Neural-network predictions for real and hypothetical materials (not simulated directly).

| formula | symmetry | system | functional | ionization potential [eV] |
|---|---|---|---|---|
| CuMn2CrO6(221) | C2/m | from the bulk band edges | ML-r2SCAN | 5.87 |
| La3Sc5O12(100) | Ia-3d | from the bulk band edges | ML-r2SCAN+U | 5.40 |
| SrGa2Te4(011) | Cccm | from the bulk band edges | ML-r2SCAN+rVV10 | 5.62 |
| Ba2UO2(SbO4)2(001) | P-1 | from the bulk band edges | ML-HSE06 | 7.13 |